Learned estimates of DFT results for possibly hypothetical materials

When Ba2Mg3RhGe4 [P-4m2] is calculated with ML-r²SCAN, the ε2^inter(2 eV) is 9.
We ran ML-r²SCAN on La5MgSr4 [P4/mmm] and found that its B/G is 1.6.
When In8RuNb2 [C2/m] is calculated with ML-r²SCAN, the unscreened intraband plasma energy is 3.0 eV.
When Hg8H20Cl2CoO6 [P2_1/c] is calculated with ML-r2SCAN+rVV10 shifted to the HSE06 gap, the direct absorption onset at α = 1 μm⁻¹ is 2.7 eV.
We ran ML-r²SCAN on Ca2NiSi2 [C2/m] and found that its volume per atom is 20 Å^3/atom.
We ran ML-r²SCAN on Ti6OsIn2 [F222] and found that its ε2^inter(0.5 eV) is 62.
We ran ML-r2SCAN shifted to the HSE06 gap on Li4SnO4 [Cmcm] and found that its static index of refraction (electronic only) is 1.7.
When Fr2LiNbS4 [P-1] is calculated with ML-r2SCAN+rVV10 and r2SCAN, the hole Fröhlich coupling constant is 5.